| compound | symmetry | case | theory | VBM depth below vacuum [eV] |
|---|---|---|---|---|
| BiSO3 | Pnma | (101) surface, from the bulk band edges | ML-r2SCAN+U | 5.81 |
| Mg15Hg5Te12S8 | #12 | (001) face, from the bulk band edges | ML-HSE | 5.75 |
| AgAsS | #62 | (101) face, from the bulk band edges | ML-HSE | 5.02 |
| Y2Ni2O5 | #62 | (001) face, from the bulk band edges | ML-HSE | 5.70 |
| LaAlS3 | #15 | (111) face, from the bulk band edges | ML-r²SCAN | 6.17 |
| In3PaSn2Te6 | C2/m | (11-1) surface, from the bulk band edges | ML-HSE | 4.44 |
| Sr2ZrSe5 | #86 | (120) face, from the bulk band edges | ML-r2SCAN+rVV10 | 4.61 |
| Rb3SbTe4 | #161 | (02-21) face, from the bulk band edges | ML-HSE | 4.63 |
| LiCaAlN2 | #14 | (010) face, from the bulk band edges | ML-HSE | 4.02 |
| GaV3O6 | #206 | (111) face, from the bulk band edges | ML-r2SCAN+U | 5.00 |
| MgCdGe2As4 | #82 | (101) face, from the bulk band edges | ML-r2SCAN+rVV10 | 4.73 |
| KGaBr4 | #14 | (100) face, from the bulk band edges | ML-HSE | 7.67 |